{"formula": "Ga2AgSr3", "sg": "Cmmm", "xc": "ML-r2SCAN meta-GGA", "Im ε_inter at ħω = 3 eV": 5.33}